Calculated results with some random noise added

formula	symmetry	case	method	remark	result
tetragonal SrTiO3	I4/mcm	lanthanum replacing a strontium atom paired with an extra, interstitial hydrogen atom	approximate HSE06	sensitive to the host's soft mode; the perfect host can distort, which the reference lacks	binding energy of the +2 complex 0.21 eV
4H-SiC	-	As_Si-S_C complex	approximate HSE06	-	transition level for +2/+1 relative to the VBM 1.54 eV
HfZrO4	Pc	1NN complex of Si occupying one Hf site with an interstitial H atom, an ordered alloy	approximate HSE06	-	binding energy (positive if they attract) (between neutral defects) 0.87 eV
zinc-blende InP	-	single Zn atom replacing In next to one Cd atom in place of a host In atom	approximate HSE06	Cd_In–Zn_In(-1) may not be converged	energy of the -1/-2 transition below the conduction band bottom 1.52 eV
polar orthorhombic HfO2	-	Zr at a site normally held by Hf next to the Sc-on-Hf substitution	approximate HSE06	-	binding energy in the neutral charge state 0.34 eV
TiO2	P42/mnm	Al migration by the vacancy mechanism, rutile, on Ti's site, paired with a vacancy of Ti, charge -5	approximate HSE06	The guest and the vacancy have formal charges of one sign, so they may repel, and be kept together only by the definition	kinetic barrier to long-range diffusion (in all three dimensions) 1.73 eV
hexagonal La2O3	P-3m1	complex of N at an O site and a La vacancy	approximate HSE06	the host may rearrange around N_O–v_La(0)	0/-3 level relative to the VBM 3.06 eV
CaF2	-	mobile interstitial Sn, q = +2, fluorite-type	approximate HSE06	r2SCAN's barrier changed by -0.37 eV from the smaller supercell to the larger, so it may not be converged in the cell's size	energy barrier for diffusion (excluding formation) (in all three dimensions) 3.17 eV
rock-salt MgO	-	F_O-H_i pair	approximate HSE06	-	binding energy at E_F = the conduction band's bottom 1.84 eV
zinc-blende GaP	-	nearest-neighbour pair of one Zn atom in place of a host Ga atom and the Zn-on-Ga substitution	approximate HSE06	-	position of the -1/-2 level above the VBM 0 eV
α-quartz SiO2	-	C on Si's site next to interstitial Na	approximate HSE06	the host may rearrange around C_Si–Na_i(-2); some electrons of C_Si–Na_i(-2) may be the host's own; C_Si–Na_i can rearrange into a lower defect; the host may rearrange around Na_i(-1)	binding energy (positive if they attract) (C_Si(0) + Na_i(-1) + e⁻ → C_Si–Na_i(-2)) 2.08 eV
rutile GeO2	P42/mnm	As on Ge's site next to Ga on Ge's site	approximate HSE06	at or just beyond a band edge in HSE06	transition level below conduction band (0/-2) -0.59 eV
beta-Ga2O3	-	1NN complex of the Ga monovacancy with the Sn_Ga substitutional defect	approximate HSE06	Sn_Ga–v_Ga can rearrange into a lower defect	0/-2 thermodynamic level below the CBM 3.11 eV
Al2O3	-	interstitial Si [+4], corundum	approximate r2SCAN	r2SCAN's barrier changed by +0.51 eV from the smaller supercell to the larger, so it may not be converged in the cell's size	migration barrier (in all three dimensions) 3.84 eV
GaSb	F-43m	Ge_Ga + V_Ga complex [-2], zinc-blende	approximate r2SCAN	-	migration barrier (in all three dimensions) 1.35 eV
monoclinic ZrO2	P21/c	C_O substitutional defect with Ca at a site normally held by Zr as its nearest neighbour	approximate HSE06	-	equilibrium binding energy at mid-gap 2.86 eV
diamond cubic Si	-	Au on Si's site next to Sb on Si's site	approximate HSE06	-	CBM-referenced depth of ε(+1/0) 0.82 eV
hafnon, HfSiO4	-	fluorine replacing an oxygen atom paired with a silicon vacancy	approximate HSE06	the host may rearrange around F_O–v_Si(+2); a lower state of F_O–v_Si(+2) may be missing; F_O–v_Si can rearrange into a lower defect; v_Si(+2) can rearrange into a lower defect; the host may rearrange around v_Si(+2); v_Si can rearrange into a lower defect	binding energy for E_F pinned at the valence band's top 2.98 eV
wurtzite GaN	-	Mn on Ga's site next to a vacancy of Ga	approximate HSE06	-	pair binding energy at total charge -1 0.88 eV
β-Si3N4	P63/m	H interstitial directly beside an empty N lattice site	approximate HSE06	the host may rearrange around v_N–H_i(0)	transition level above valence band (+2/0) 1.33 eV
2H-MoS2	-	O substituting for S next to Ta in place of one Mo atom	approximate HSE06	-	binding energy (positive if they attract) (O_S(0) + Ta_Mo(-1) → O_S–Ta_Mo(-1)) 0.42 eV
alpha-SnO	P4/nmm	complex of F on the O site and substitutional Y on the Sn sublattice	approximate HSE06	F_O–Y_Sn(+2) has rearranged away from the named sites	energy lowering upon pairing, F_O(+1) + Y_Sn(+1) → F_O–Y_Sn(+2) -0.14 eV
cubic Y2O3	Ia-3	F on O's site next to Zr on Y's site	approximate HSE06	-	+1/0 ionization level above the VBM 4.17 eV
wurtzite ZnO	-	Al on Zn's site next to Cl on O's site	approximate HSE06	-	binding energy, neutral complex from neutral partners -0.61 eV